Nb2SnO7 (space group C2/m, #12) / ML-r2SCAN / Frohlich constant for electrons: 2.43
Cu3Rb2KF12 (space group P-3m1, #164) / ML-r2SCAN / Frohlich constant for electrons: 8.7
MgBa2N2 (space group Cmc2_1, #36) / ML-r2SCAN / Frohlich constant for electrons: 1.48
Na2Y9Sb15CO39 (space group P21/c) / ML-r2SCAN / Frohlich constant for electrons: 3.63
K2W3O12Te (space group P6_3, #173) / ML-r2SCAN / Frohlich constant for electrons: 5.6
Sr3CoC3N3 (space group P6_3/m, #176) / ML-r2SCAN / Frohlich constant for electrons: 1.87
LaRbS2 (space group R-3m, #166) / ML-r²SCAN+rVV10 and r²SCAN / Frohlich constant for electrons: 2.38
LuRbS2 (space group P6_3/mmc, #194) / ML-r²SCAN+rVV10 and r²SCAN / Frohlich constant for electrons: 1.88
Tm4Ti3O12 (space group P-1) / ML-r2SCAN / Frohlich constant for electrons: 5.7
Cu2RaO3 (space group Immm, #71) / ML-r2SCAN / Frohlich constant for electrons: 2.83
Ga3InO6 (space group Cm, #8) / ML-r2SCAN / Frohlich constant for electrons: 1.54
Ga3InBa2As4 (space group P2/m, #10) / ML-r2SCAN / Frohlich constant for electrons: 0.42
Ho2GeS7C (space group P-1, #2) / ML-r2SCAN / Frohlich constant for electrons: 2.11
PdNd2CaO5 (space group P4/mbm, #127) / ML-r2SCAN / Frohlich constant for electrons: 5.3
HfSr6O8 (space group Fm-3m, #225) / ML-r2SCAN / Frohlich constant for electrons: 2.41
Pb2AsO8Se2Cl (space group P2_1, #4) / ML-r2SCAN / Frohlich constant for electrons: 4.8
Ga13TlTe20 (space group R3, #146) / ML-r²SCAN+rVV10 and r²SCAN / Frohlich constant for electrons: 0.71
CdGdAsSe (space group R3m) / ML-r²SCAN+rVV10 and r²SCAN / Frohlich constant for electrons: 0.72
Ga2CaP2O7 (space group R32, #155) / ML-r2SCAN / Frohlich constant for electrons: 4.4
ScBa2O3Cl (space group P4/nmm, #129) / ML-r2SCAN / Frohlich constant for electrons: 3.33
BeHg3S4 (space group P6_3/mmc, #194) / ML-r²SCAN+rVV10 and r²SCAN / Frohlich constant for electrons: 0.65
AlScSb2 (space group Pmc2_1, #26) / ML-r2SCAN / Frohlich constant for electrons: 0.346
HfNaAgO3 (space group C2/c, #15) / ML-r2SCAN / Frohlich constant for electrons: 1.98
Y7Ta3Ga8N20 (space group Pna21) / ML-r2SCAN / Frohlich constant for electrons: 1.53
Mg2Si2AsP3 (space group C2, #5) / ML-r²SCAN+rVV10 and r²SCAN / Frohlich constant for electrons: 0.259
BaAu2Se4O16 (space group C2/m, #12) / ML-r2SCAN / Frohlich constant for electrons: 7.9
Sn2CaSrAs4O16 (space group C2/m, #12) / ML-r2SCAN / Frohlich constant for electrons: 2.68
BiZnLuO4 (space group P4/mmm, #123) / ML-r2SCAN / Frohlich constant for electrons: 1.80
Sr4As6O19 (space group I23, #197) / ML-r2SCAN / Frohlich constant for electrons: 2.12
Y2CaO4 (space group Pnma, #62) / ML-r2SCAN / Frohlich constant for electrons: 3.07
Nd4S4Se3 (space group Amm2, #38) / ML-r2SCAN / Frohlich constant for electrons: 1.15
RhBa2F7 (space group P4/n, #85) / ML-r2SCAN / Frohlich constant for electrons: 11.7